# Neural-network predictions for materials that may not exist

[ML-r2SCAN] crystalline Ti₃Zn/HfSiO₄ interface, interfacial oxygen 7 nm⁻² (remark: a learned potential made the glass; this method failed a lab check): effective work function = 4.09 eV
[ML-r2SCAN] LaV/ZrO₂ interface, interfacial oxygen 4.5 nm⁻² (remark: a learned potential made the glass; this method failed a lab check): effective work function = 3.47 eV
[ML-r2SCAN] Zn₃Au/ZrO₂ interface (remark: a learned potential made the glass; this method failed a lab check): effective work function = 3.97 eV
[ML-r2SCAN] Bi₃Ba/HfO₂ interface (remark: a learned potential made the glass; this method failed a lab check): effective work function = 3.52 eV
[ML-r2SCAN] crystalline WZrC₂/HfSiO₄ interface (remark: a learned potential made the glass; this method failed a lab check): effective work function = 4.26 eV
[ML-r2SCAN] Hf/HfSiO₄ interface, interfacial oxygen 7 nm⁻² (remark: a learned potential made the glass; this method failed a lab check): effective work function = 3.84 eV
[ML-r2SCAN] Ga3W on amorphous SiO2 (remark: a learned potential made the glass; this method failed a lab check): effective work function = 4.27 eV
[ML-r2SCAN] CaSc on amorphous HfSiO4 (remark: a learned potential made the glass; this method failed a lab check): effective work function = 3.64 eV
[ML-r2SCAN] crystalline NbZrN₂/ZrO₂ interface (remark: a learned potential made the glass; this method failed a lab check): effective work function = 3.52 eV
[ML-r2SCAN] crystalline TaW/SiO₂ interface (remark: a learned potential made the glass; this method failed a lab check): effective work function = 4.20 eV
[ML-r2SCAN] crystalline MoSnN₂/ZrO₂ interface, interfacial oxygen 7 nm⁻² (remark: a learned potential made the glass; this method failed a lab check): effective work function = 5.02 eV
[ML-r2SCAN] Cd₃Sn/ZrO₂ interface (remark: a learned potential made the glass; this method failed a lab check): effective work function = 4.02 eV
[ML-r2SCAN] Ca3Mo on amorphous Al2O3 (remark: a learned potential made the glass; this method failed a lab check): effective work function = 3.30 eV
[ML-r2SCAN] Ag₃Zr/HfSiO₄ interface (remark: a learned potential made the glass; this method failed a lab check): effective work function = 4.04 eV
[ML-r2SCAN] crystalline NiW on amorphous Al2O3 (remark: a learned potential made the glass; this method failed a lab check): effective work function = 4.38 eV
[ML-r2SCAN] Ti₃Fe/SiO₂ interface (remark: a learned potential made the glass; this method failed a lab check): effective work function = 3.69 eV
[ML-r2SCAN] Ru₃Ta/Al₂O₃ interface (remark: a learned potential made the glass; this method failed a lab check): effective work function = 4.31 eV
[ML-r2SCAN] crystalline TaZrN₂/Al₂O₃ interface (remark: a learned potential made the glass; this method failed a lab check): effective work function = 4.53 eV
[ML-r2SCAN] Co₃Cd/HfSiO₄ interface (remark: a learned potential made the glass; this method failed a lab check): effective work function = 4.09 eV
[ML-r2SCAN] crystalline HfNbN2 on amorphous ZrO2 with 7 O/nm² between them (remark: a learned potential made the glass; this method failed a lab check): effective work function = 4.50 eV
[ML-r2SCAN] Ni₃Bi/Al₂O₃ interface, interfacial oxygen 7 nm⁻² (remark: a learned potential made the glass; this method failed a lab check): effective work function = 5.21 eV
[ML-r2SCAN] AuTc/HfSiO₄ interface, interfacial oxygen 4.5 nm⁻² (remark: a learned potential made the glass; this method failed a lab check): effective work function = 5.54 eV
[ML-r2SCAN] crystalline Ti3Au on amorphous Al2O3 with 4.5 O/nm² between them (remark: a learned potential made the glass; this method failed a lab check): effective work function = 3.84 eV
[ML-r2SCAN] crystalline Hf3TiC4 on amorphous HfO2 (remark: a learned potential made the glass; this method failed a lab check): effective work function = 4.68 eV
[ML-r2SCAN] crystalline Hf₃Nb/SiO₂ interface (remark: a learned potential made the glass; this method failed a lab check): effective work function = 3.69 eV
[ML-r2SCAN] Ir₃Ni/HfO₂ interface, interfacial oxygen 2 nm⁻² (remark: a learned potential made the glass; this method failed a lab check): effective work function = 5.02 eV
[ML-r2SCAN] crystalline MoAlN₂/HfO₂ interface, interfacial oxygen 4.5 nm⁻² (remark: a learned potential made the glass; this method failed a lab check): effective work function = 4.69 eV
[ML-r2SCAN] Pt₃V/Al₂O₃ interface, interfacial oxygen 4.5 nm⁻² (remark: a learned potential made the glass; this method failed a lab check): effective work function = 5.75 eV
[ML-r2SCAN] largely disordered HfY/HfSiO₄ interface (remark: a learned potential made the glass; this method failed a lab check): effective work function = 3.65 eV
[ML-r2SCAN] crystalline W₃SiN₄/ZrO₂ interface, interfacial oxygen 2 nm⁻² (remark: a learned potential made the glass; this method failed a lab check): effective work function = 4.08 eV
[ML-r2SCAN] largely disordered BeTa/Al₂O₃ interface (remark: a learned potential made the glass; this method failed a lab check): effective work function = 3.82 eV
[ML-r2SCAN] crystalline Cd3TaC4 on amorphous Al2O3 (remark: a learned potential made the glass; this method failed a lab check): effective work function = 3.96 eV